Properties predicted by machine learning for possibly hypothetical materials (not simulated directly)

compound & symmetry & functional & reflectance (650 nm) [%] \\
\hline
RhLaSr₂ & R3m & ML-r2SCAN & 48.7 \\
Ag₂Ni₅Mn & I4/mmm & ML-r2SCAN & 65.4 \\
Cr₂GdSi₂ & I4/mmm & ML-r2SCAN & 50.3 \\
Ir₆Ga₄MnTi & P4/mmm & ML-r2SCAN & 50.5 \\
AlIn₅Sr & P4/mmm & ML-r2SCAN & 76.7 \\
GaInZn₂Rh₄ & P4/mmm & ML-r2SCAN & 50.3 \\
TiAgGe & P4/nmm & ML-r2SCAN & 52.4 \\
LaSc6Ga5Fe & Immm & ML-r2SCAN & 54.5 \\
NbAg₂S₄ & P-42m & ML-r2SCAN+rVV10 & 16.7 \\
Au₃PdCu₆Sc₃La₆ & P4/mmm & ML-r2SCAN & 59.6 \\
La2AuAs2O & C2/m & ML-r2SCAN & 39.0 \\
SnCuPdRh & F-43m & ML-r2SCAN & 54.0 \\
Sn₅La₂B₄ & Fmmm & ML-r2SCAN & 60.1 \\
AlRuLiSi & F-43m & ML-r2SCAN & 51.2 \\
Ga₄Cu₉ & C2/m & ML-r2SCAN & 71.3 \\
AlScCo₂C & P4/mmm & ML-r2SCAN & 47.4 \\